{"formula": "YPt2Si", "sg": "P63/mmc, No. 194", "xc": "ML-DFT (r2SCAN)", "ρλ product along the least favorable axis [×10⁻¹⁶ Ω m²]": 28.7}
{"formula": "YAlSn", "sg": "Cmcm, No. 63", "xc": "ML-DFT (r2SCAN)", "ρλ product along the least favorable axis [×10⁻¹⁶ Ω m²]": 29.5}
{"formula": "Ca3Al3Sn2Bi3Pd6", "sg": "P-62m, No. 189", "xc": "ML-DFT (r2SCAN)", "ρλ product along the least favorable axis [×10⁻¹⁶ Ω m²]": 33.5}
{"formula": "Ga3IrTe8", "sg": "C2/m, No. 12", "xc": "ML-r²SCAN+rVV10", "ρλ product along the least favorable axis [×10⁻¹⁶ Ω m²]": 147}
{"formula": "Cs3LaBAsPtRh3", "sg": "Pmn21, No. 31", "xc": "ML-DFT (r2SCAN)", "ρλ product along the least favorable axis [×10⁻¹⁶ Ω m²]": 187}
{"formula": "ZrTa2Nb2B6", "sg": "Cmmm", "xc": "ML-DFT (r2SCAN)", "ρλ product along the least favorable axis [×10⁻¹⁶ Ω m²]": 22.5}
{"formula": "YFeIrPd", "sg": "P4/mmm", "xc": "ML-DFT (r2SCAN)", "ρλ product along the least favorable axis [×10⁻¹⁶ Ω m²]": 20.3}
{"formula": "Y2Mn8Nb3Ru2Au", "sg": "Pnma, No. 62", "xc": "ML-DFT (r2SCAN)", "ρλ product along the least favorable axis [×10⁻¹⁶ Ω m²]": 58}
{"formula": "Nb6Fe3CoPt3", "sg": "P3m1, No. 156", "xc": "ML-DFT (r2SCAN)", "ρλ product along the least favorable axis [×10⁻¹⁶ Ω m²]": 26.8}
{"formula": "Ca2Mg3Se3Ge3", "sg": "P-62m, No. 189", "xc": "ML-DFT (r2SCAN)", "ρλ product along the least favorable axis [×10⁻¹⁶ Ω m²]": 485}
{"formula": "ZrAl5VFe2Rh", "sg": "Imma, No. 74", "xc": "ML-DFT (r2SCAN)", "ρλ product along the least favorable axis [×10⁻¹⁶ Ω m²]": 37.3}
{"formula": "RuIr3Cu2Ti3", "sg": "Amm2, No. 38", "xc": "ML-DFT (r2SCAN)", "ρλ product along the least favorable axis [×10⁻¹⁶ Ω m²]": 30.9}